Values estimated by a neural network (not simulated directly).

F-43m GaN(110) on P63/mmc YSF(0001)
functional: ML-r²SCAN+rVV10
interface dipole: -0.70 eV

film of V₃S(110) (I4̄2m) on Fe₂O₃(011̄2) (R3̄c)
functional: ML-r²SCAN+rVV10
interface dipole: -0.85 eV

film of Rb₂HgO₂(001) (I4/mmm) on BaHfN₂(001) (P4/nmm)
functional: ML-r²SCAN+rVV10
interface dipole: -1.23 eV

film of SmSF(001) (P4/nmm) on ZnSe(110) (F4̄3m)
functional: ML-r²SCAN+rVV10
interface dipole: -0.27 eV

film of NbN(100) (Fm3̄m) on CdS(110) (F4̄3m)
functional: ML-r²SCAN+rVV10
interface dipole: -1.59 eV

film of LaCuOS(001) (P4/nmm) on ScAl₃N₄(010) (Cm) [wurtzite (11-20)]
functional: ML-r²SCAN+rVV10
interface dipole: 0.37 eV

film of CaWO₄(001) (I4₁/a) on Gd₃NbO₇(010) (Cmcm)
functional: ML-r²SCAN+rVV10
interface dipole: -0.09 eV

film of BaMg₂As₂(0001) (P3̄m1) on La₂Si₂O₇(001) (P2₁/c)
functional: ML-r²SCAN+rVV10
interface dipole: 0.26 eV

film of V₂AlC(0001) (P6₃/mmc) on Ge(110) (Fd3̄m), lattice match 2
functional: ML-r²SCAN+rVV10
interface dipole: 0.30 eV

film of Ga(111) (Cmce) on Te(101̄0) (P3₁21)
functional: ML-r²SCAN+rVV10
interface dipole: -0.16 eV

film of Co₂FeSi(110) (Fm3̄m) on GeO₂(101̄0) (P3₁21)
functional: ML-r²SCAN+rVV10
interface dipole: -1.26 eV

Cmcm La3TaO7(110) on R-3m NiCl2(0001)
functional: ML-r²SCAN+rVV10
interface dipole: -0.34 eV

film of In₄Sn₃O₁₂(011̄) (P1̄) on LiF(100) (Fm3̄m)
functional: ML-r²SCAN+rVV10
interface dipole: 0.94 eV

film of MoN(112̄0) (P6₃mc) on KSmS₂(101̄4) (R3̄m)
functional: ML-r²SCAN+rVV10
interface dipole: 1.08 eV

Ia-3 Dy2O3(110) on Pnma Sb2Se3(100)
functional: ML-r²SCAN+rVV10
interface dipole: -1.21 eV

film of Bi₂O₃(010) (P2₁/c) on CaF₂(110) (Fm3̄m)
functional: ML-r²SCAN+rVV10
interface dipole: 0.43 eV

I-42m Cu2CdSnS4(001) on I-42d AgAlSe2(101)
functional: ML-r²SCAN+rVV10
interface dipole: -0.20 eV

film of Sb(011̄5) (R3̄m) on BeO(0001)B (P6₃mc), lattice match 3
functional: ML-r²SCAN+rVV10
interface dipole: 0.00 eV

film of CaNb₂O₆(110) (Pbcn) on AlNbO₄(201̄) (C2/m)
functional: ML-r²SCAN+rVV10
interface dipole: -0.43 eV

film of GdAlO₃(001) (Pnma) on Ag₃PO₄(110) (P4̄3n)
functional: ML-r²SCAN+rVV10
interface dipole: 0.80 eV

film of SrZrO₃(010) (Pnma) on InP(110) (F4̄3m)
functional: ML-r²SCAN+rVV10
interface dipole: -1.12 eV

film of Ca(100) (Fm3̄m) on CuAlSe₂(110) (I4̄2d)
functional: ML-r²SCAN+rVV10
interface dipole: -1.36 eV

film of Cu(110) (Fm3̄m) on BaB₂Se₆(001) (Cmce)
functional: ML-r²SCAN+rVV10
interface dipole: -0.11 eV

film of CdSiAs₂(110) (I4̄2d) on Si(110) (Fd3̄m)
functional: ML-r²SCAN+rVV10
interface dipole: -0.44 eV

film of BaS(100) (Fm3̄m) on CsCl(110) (Pm3̄m)
functional: ML-r²SCAN+rVV10
interface dipole: 0.48 eV

film of RbLuSe₂(101̄4) (R3̄m) on Ba₂NF(101̄4) (R3̄m)
functional: ML-r²SCAN+rVV10
interface dipole: 1.52 eV

P63/mmc CuScO2(10-10) on I41/amd ScPO4(100)
functional: ML-r²SCAN+rVV10
interface dipole: -0.48 eV

Pa-3 RuS2(100) on P4/nmm BiOF(001)
functional: ML-r²SCAN+rVV10
interface dipole: 0.73 eV

film of BaB₂Se₆(001) (Cmce) on SiC₂N₄(110) (Pn3̄m)
functional: ML-r²SCAN+rVV10
interface dipole: 0.09 eV

film of NiB(010) (Cmcm) on CaIr₂P₂(101̄0) (P3₂21)
functional: ML-r²SCAN+rVV10
interface dipole: 1.25 eV

F-43m GaSb(110) on Pca21 HfO2(100)
functional: ML-r²SCAN+rVV10
interface dipole: 0.02 eV

film of Zr₅Si₃(0001) (P6₃/mcm) on BaSiF₆(112̄0) (R3̄m)
functional: ML-r²SCAN+rVV10
interface dipole: 0.38 eV